A fitted model's guesses for materials that may not exist (not simulated directly):

Formula, Symmetry, Case, Method, Remark, Result
Ba2Nb2O7, "C2/m, no. 12", -, ML-r2SCAN meta-GGA, without LO-TO splitting, highest-frequency Γ mode without LO–TO splitting 881 1/cm
Li6AsGe, "P4/mmm, no. 123", -, ML-r2SCAN meta-GGA, -, room-temperature resistivity 26 μΩ cm
VZrZn2(10-10) surface, "P6_3/mmc, no. 194", -, ML-r2SCAN meta-GGA, -, electron work function 3.9 eV
MgSe0.9375Te0.0625/In0.125Al0.4375Ga0.4375Sb on InP(001), -, -, ML-HSE06 + SOC, this method failed a lab check, valence band lineup (first layer measured from the second layer) -2.3 eV
a-Al0.6Ti0.4O1.7/InGaAs2 stack, -, -, ML-r²SCAN with hybrid band edges, a learned potential made the glass; this method failed a lab check, conduction band lineup (insulator measured from the semiconductor) 2.1 eV
LiCaHgIrO6, "Pmm2, no. 25", -, ML-r2SCAN meta-GGA, -, bulk modulus B 73 GPa
Al0.5Ga0.5As/AlAs0.6875P0.3125 heterostructure grown on GaAs(001), -, -, ML-HSE06 + SOC, this method failed a lab check, valence band lineup (first layer measured from the second layer) 0.4 eV
V(110) on LiF(001) (rock salt structure), -, -, ML-r²SCAN+rVV10, this method failed a lab check, work of separation 0.3 J m⁻²
tetragonal CdSnAs2(101)/tetragonal BaS3(100), -, -, ML-r²SCAN+rVV10, this method failed a lab check, work of separation 0.7 J m⁻²
Sr2MnTiO5, "Ima2, no. 46", at 300 K, ML-r2SCAN meta-GGA, -, phonon thermal conductivity of the isotopically pure crystal 2.5 W m⁻¹ K⁻¹
PaMnInO6, P-31c, -, ML-r²SCAN+U and HSE06, -, static ε_r 21
hexagonal Zr(0001)/hexagonal CuAlO2(10-10), -, -, ML-r²SCAN+rVV10, this method failed a lab check, work of separation 2.4 J m⁻²
orthorhombic Ag2BaSnSe4(001) with a cubic BaZrO3(100) overlayer, -, -, ML-r²SCAN+rVV10 with HSE06 band edges, -, valence band lineup (film measured from the substrate) -2.5 eV
Sc2Co13, P-1, (-113) surface, ML-RPBE, -, RPBE ΔE_ads(*O) -1.4 eV
NaNbGa2AsSe6, "P6_3/mmc, no. 194", -, ML-r²SCAN+rVV10, -, bulk modulus B 35 GPa
Bi4S3Se3, R3m, -, ML-vdW-DF-cx, -, predicted E_gap 0.4 eV